C (P63/mmc), dilute Mn solute
functional: ML-r2SCAN+rVV10
heat of solution from its element: 5.04 eV

NbRh3 on CdSe(000-1)
functional: ML-DFT-r2SCAN
interface energy: 0.95 J/m²

C3 V2 W1 (P6$_3$/mmc)
functional: ML-DFT-r2SCAN
phonon-limited resistivity at 300 K: 24.8 μΩ cm

LaInSb2 (P4/mmm)
functional: ML-DFT-HSE06
predicted band gap: 0.00 eV

crystalline ZrTa on a ZrO$_2$ substrate, with 7 interfacial O atoms per nm²
functional: ML-DFT-r2SCAN
remark: a learned potential made the glass; this method failed a lab check
effective work function: 3.60 eV

amorphous Ge29Sb18Si6Se47
functional: an ML model of a learned potential
density: 4.68 g/cm³

Ag1 P12 Rh4 (Im$\bar{3}$), (110)-oriented surface
functional: ML-RPBE
adsorption energy of O by RPBE: -0.03 eV

Ni(001) on N-ended Ta2N(0001) (ε-Fe2N structure)
functional: ML-r2SCAN+rVV10
remark: this method failed a lab check
work of separation: 3.11 J/m²